formula & functional & remark & energy of formation from the elements [eV/atom] \\
\hline
amorphous Si70Co22Al8 oxide & ML-r2SCAN+rVV10 & a learned potential made the glass & -2.80 \\
non-crystalline Te₀.₆₉Bi₀.₂₃Ta₀.₀₈O₁.₉₃ & ML-r2SCAN+rVV10 & a learned potential made the glass & -1.34 \\
non-crystalline S₀.₅₈Se₀.₃Ge₀.₁₂ & ML-r2SCAN+rVV10 & a learned potential made the glass & -0.03 \\
non-crystalline La₀.₈₂Si₀.₁₈O₁.₅₉ & ML-r2SCAN+rVV10 & a learned potential made the glass & -3.61 \\